Surrogate-model predictions

Task: estimate the ML-r2SCAN+rVV10 result for the I4/mmm NbPd$_{3}$(001)/P$\bar{4}$m2 AlInAs$_{2}$(001) [zincblende (100)] interface (remark: this method failed a lab check: work of separation).
Answer: work per unit area to separate the interface into two free surfaces 2.3 J/m²

Task: estimate the ML-r2SCAN+rVV10 result for the R$\bar{3}$c PrAlO$_{3}$(10$\bar{1}$4)/Pnma GeSe(001) interface.
Answer: work per unit area to separate the interface into two free surfaces 0.5 J/m²

Task: estimate the ML-r2SCAN+rVV10 result for the P4/mmm NbIr(110)/Pm$\bar{3}$m ZrIr$_{3}$(100) interface.
Answer: work per unit area to separate the interface into two free surfaces 7.7 J/m²

Task: estimate the ML-r2SCAN+rVV10 result for P63/mmc Ti2AlC(0001) on P6322 BaAl2O4(0001) (remark: this method failed a lab check: work of separation).
Answer: work per unit area to separate the interface into two free surfaces 2.6 J/m²